compound, space group, functional, highest polar LO phonon frequency [cm⁻¹]
Na3GaGe2O7, P63/mmc, ML-DFT-r2SCAN, 882